Estimated by a model fitted to DFT

- Au(100) (Fm-3m) on top of BaS3(100) (P-421m): estimated r²SCAN+rVV10 (remark: this method failed a lab check: work of separation) interface separation energy 0.9 J/m²
- Ce(111)/TaSi2(10−11) stack: estimated r²SCAN+rVV10 (remark: this method has passed no lab check, and failed one on pairs that react) work of interfacial separation per unit area 3.1 J/m²
- CoAl(110) on LiGaO2(100) (β-NaFeO2 structure): estimated r²SCAN+rVV10 (remark: this method failed a lab check: a work of adhesion's change between two substrates) work of interfacial separation per unit area 2 J/m²
- NiTe2(0001) (P-3m1) on top of ThNiSn(100) (F-43m): estimated r²SCAN+rVV10 (remark: this method failed a lab check: work of separation) interface separation energy 1.4 J/m²
- Tb(0001) (P63/mmc) on top of La2BiO2(101) (I4/mmm): estimated r²SCAN+rVV10 interface separation energy 2.1 J/m²
- Pmn21 TaIrTe4(001) on P63/mmc V2AlC(0001): estimated r²SCAN+rVV10 interface separation energy 1.9 J/m²
- AlPO4(10-10) (P3121) on top of Si2N2O(110) (Cmc21): estimated r²SCAN+rVV10 interface separation energy 1.6 J/m²
- YCuS2(100) (Pnma) on top of HfO2(111) (P21/c): estimated r²SCAN+rVV10 interface separation energy 1 J/m²
- P-43m Cu3NbS4(100) on P-43m Cu3TaS4(100): estimated r²SCAN+rVV10 interface separation energy 1.3 J/m²
- ScPd3(111) (Pm-3m) on top of NiSi2(110) (Fm-3m): estimated r²SCAN+rVV10 interface separation energy 3.2 J/m²
- Ru(0001)/Ta3N5(110) stack: estimated r²SCAN+rVV10 (remark: this method failed its lab check) work of interfacial separation per unit area 2.3 J/m²
- InTe(100) (Fm-3m) on top of RuTe2(100) (Pa-3): estimated r²SCAN+rVV10 (remark: this method failed a lab check: work of separation) interface separation energy 1 J/m²
- NbRu(111) (P4/mmm) on top of Gd2BiO2(101) (I4/mmm): estimated r²SCAN+rVV10 interface separation energy 2.7 J/m²
- P4/mmm FePd(001) on Pm-3m SmRh(110): estimated r²SCAN+rVV10 interface separation energy 3.3 J/m²
- Fd-3m NdMg2(100) on F-43m CdSe(100): estimated r²SCAN+rVV10 (remark: this method failed a lab check: work of separation) interface separation energy 2.2 J/m²
- I4/mmm TiAl3(112) on I4/mcm CoSn2(101): estimated r²SCAN+rVV10 interface separation energy 2.1 J/m²
- P6/mmm YSi2(11-20) on Pnma YCuS2(001): estimated r²SCAN+rVV10 (remark: this method failed a lab check: work of separation) interface separation energy 0.9 J/m²
- Pm-3m Ti3AlN(100) on Cmcm SrSn(111): estimated r²SCAN+rVV10 interface separation energy 1.6 J/m²
- Fm-3m AgBr(110) on Pmc21 AlInN2(100) [wurtzite (11-20)]: estimated r²SCAN+rVV10 interface separation energy 1.1 J/m²
- Pmn21 WTe2(001) on P21/m Ir4Si5(10-1): estimated r²SCAN+rVV10 interface separation energy 1.1 J/m²
- Cu(111) (Fm-3m) on top of GdTaO4(010) (P2/c): estimated r²SCAN+rVV10 (remark: this method failed a lab check: work of separation) interface separation energy 0.8 J/m²
- Fm-3m Al(111) on I4/mmm MoSi2(101): estimated r²SCAN+rVV10 interface separation energy 2.4 J/m²
- Pmc21 ScAlN2(110) [wurtzite (10-10)] on R-3m SrCN2(01-12): estimated r²SCAN+rVV10 interface separation energy 1.3 J/m²
- ZrRu(100) (Pm-3m) on top of PaN(100) (Fm-3m): estimated r²SCAN+rVV10 interface separation energy 3.9 J/m²
- Au(001)/CdF2(111) stack: estimated r²SCAN+rVV10 (remark: this method failed a lab check: a work of adhesion's change between two substrates) work of interfacial separation per unit area 0.6 J/m²
- Nb3Te(111) (Pm-3n) on top of AuSn(0001) (P63/mmc): estimated r²SCAN+rVV10 interface separation energy 3.4 J/m²
- Ti6O(0001) (P-31c) on top of Ba2In2O5(100) (Ima2): estimated r²SCAN+rVV10 (remark: this method failed a lab check: work of separation) interface separation energy 4.2 J/m²
- TiSb2(112) (I4/mcm) on top of SiO2(10-10) (P3221): estimated r²SCAN+rVV10 (remark: this method failed a lab check: work of separation) interface separation energy 2.2 J/m²
- Cs2PbCl6(110) (Fm-3m) on top of CuI(110) (F-43m): estimated r²SCAN+rVV10 interface separation energy 0.5 J/m²
- Cmc21 WP2(021) on P-43m Cu3TaS4(100): estimated r²SCAN+rVV10 (remark: this method failed a lab check: work of separation) interface separation energy 0.8 J/m²
- Pm-3m TbMg(110) on I-42d CuGaSe2(110): estimated r²SCAN+rVV10 (remark: this method failed a lab check: work of separation) interface separation energy 2 J/m²
- CrO2(101) (P42/mnm) on top of LaVO4(011) (P21/c): estimated r²SCAN+rVV10 (remark: this method failed a lab check: work of separation) interface separation energy 1 J/m²